A fitted model's guesses for possibly hypothetical materials (not simulated directly):

With ML-r²SCAN+rVV10 with HSE06 band edges, we obtain for cubic BaF2(111) on top of cubic SnF3(111) a VBM of the film relative to the substrate of -2.31 eV.
With an ML model of a dielectric-dependent hybrid + SOC, we obtain for the β-AlGa0.5In0.5O3/β-Al1.25In0.25Ga0.5O3 interface on β-Ga2O3(001) (remark: this method failed a lab check) a CBM of the second layer relative to the first layer of 0.53 eV.
With ML-r²SCAN, without spin-orbit coupling, over all directions, we obtain for LiAl7O2N6 (P2/m) an electron band mass of 0.43 mₑ.
Calculations on a (010)-oriented surface of Nb(S2)(As2S6) (Cmce) (from the bulk band edges) with ML-HSE06 yield a VBM depth below vacuum of 5.94 eV.
Calculations on Hg_i in ordered BeCd0.5Hg4.5Se6 (P-1) with ML-HSE06 (remark: further charges may be stable) yield a (0/+) charge transition level above the VBM of 0.75 eV.
With ML-r²SCAN, we obtain for bismuth in copper at 600 K a Gibbs free energy of grain boundary segregation of -1.03 eV.
With ML-HSE06, we obtain for S vacancy in Cs2S (P21/c) (remark: further charges may be stable) a (0/+) charge transition level above the VBM of 2.40 eV.
With ML-r²SCAN with HSE06 band edges, we obtain for Ti_Nb in KNaLaNbO5 (P4/nmm) (remark: further charges may be stable) a (-/0) charge transition level above the VBM of 1.31 eV.